Output of a DFT surrogate for possibly hypothetical materials:

We ran ML-r2SCAN+rVV10 with HSE06 band edges on the Bi2In4S9(001)/KLaO2(0001) interface and found that its hole barrier from Bi2In4S9 into KLaO2 is -0.68 eV.

When the Ba4Sb2O(001)/CuGaSe2(101) interface is calculated with ML-r2SCAN+rVV10 with HSE06 band edges, the hole barrier from Ba4Sb2O into CuGaSe2 is 0.85 eV.

We ran ML-r2SCAN+rVV10 with HSE06 band edges on the ilmenite-type CaSnO3(01-12)/MoSe2(0001) interface, lattice match 2 and found that its hole barrier from CaSnO3 into MoSe2 is -1.71 eV.

When the zinc-blende BN(110)/AcOBr(001) interface is calculated with ML-r2SCAN+rVV10 with HSE06 band edges, the hole barrier from BN into AcOBr is -0.35 eV.

We ran ML-r2SCAN+rVV10 with HSE06 band edges on the YCrO3(100)/Ba2ZnN2(001) interface and found that its hole barrier from YCrO3 into Ba2ZnN2 is -2.37 eV.

We ran ML-r2SCAN+rVV10 with HSE06 band edges on P-31m CdAs2O6(10-11) on P41212 SiO2(101) and found that its hole barrier from CdAs2O6 into SiO2 is 0.15 eV.

When the La2Hf2O7(110)/AlInN2(110) [wurtzite (10-10)] interface is calculated with ML-r2SCAN+rVV10 with HSE06 band edges, the hole barrier from La2Hf2O7 into AlInN2 is -1.30 eV.

We ran ML-r2SCAN+rVV10 with HSE06 band edges on the CaCl2(100)/Ge(110) interface, lattice match 3 and found that its hole barrier from CaCl2 into Ge is -4.06 eV.

When the KCl(100)/NaBr(100) interface is calculated with ML-r2SCAN+rVV10 with HSE06 band edges, the hole barrier from KCl into NaBr is -0.85 eV.

We ran ML-r2SCAN+rVV10 with HSE06 band edges on the NaI(110)/ThCl4(101) interface and found that its hole barrier from NaI into ThCl4 is 1.85 eV.

We ran ML-r2SCAN+rVV10 with HSE06 band edges on the Sc2O2S(0001)/Cu2ZnGeTe4(100) interface and found that its hole barrier from Sc2O2S into Cu2ZnGeTe4 is -1.21 eV.

We ran ML-r2SCAN+rVV10 with HSE06 band edges on Fm-3m MgO(100) on Fm-3m Li2S(111) and found that its hole barrier from MgO into Li2S is -1.16 eV.

When the Mg2Ge(110)/hexagonal MoTe2(0001) interface is calculated with ML-r2SCAN+rVV10 with HSE06 band edges, the hole barrier from Mg2Ge into MoTe2 is 0.90 eV.

We ran ML-r2SCAN+rVV10 with HSE06 band edges on the InP(110)/ZnCN2(110) interface and found that its hole barrier from InP into ZnCN2 is 1.39 eV.

When the LaLuO3(100)/NaTbS2(10-14) (R-3m) interface is calculated with ML-r2SCAN+rVV10 with HSE06 band edges (remark: 4f levels left out), the hole barrier from LaLuO3 into NaTbS2 is -1.24 eV.

We ran ML-r2SCAN+rVV10 with HSE06 band edges on the KI(110)/SnSb2Te4(0001) interface and found that its hole barrier from KI into SnSb2Te4 is -1.46 eV.

We ran ML-r2SCAN+rVV10 with HSE06 band edges on the Bi2SiO5(100)/SiGe(110) interface and found that its hole barrier from Bi2SiO5 into SiGe is -2.75 eV.

We ran ML-r2SCAN+rVV10 with HSE06 band edges on Cm AlGa3N4(010) [wurtzite (11-20)] on Pn-3m SiC2N4(110) and found that its hole barrier from AlGa3N4 into SiC2N4 is 0.65 eV.

We ran ML-r2SCAN+rVV10 with HSE06 band edges on R-3m KLaTe2(11-20) on F-43m ZnTe(100), fit 3 and found that its hole barrier from KLaTe2 into ZnTe is -0.61 eV.

We ran ML-r2SCAN+rVV10 with HSE06 band edges on the cubic C(100)/Lu2O3(100) interface and found that its hole barrier from C into Lu2O3 is 1.51 eV.

We ran ML-r2SCAN+rVV10 with HSE06 band edges on the MgBr2(0001)/InP(110) interface and found that its hole barrier from MgBr2 into InP is -2.57 eV.

We ran ML-r2SCAN+rVV10 with HSE06 band edges on the Ba3Nb2O8(01-12)/Y2SiO5(10-1) interface and found that its hole barrier from Ba3Nb2O8 into Y2SiO5 is 0.04 eV.

When the WS2(0001)/BeO(11-20) interface is calculated with ML-r2SCAN+rVV10 with HSE06 band edges, the hole barrier from WS2 into BeO is 3.09 eV.

We ran ML-r2SCAN+rVV10 with HSE06 band edges on the Mg2Sn(110)/MgS(100) interface and found that its hole barrier from Mg2Sn into MgS is 2.81 eV.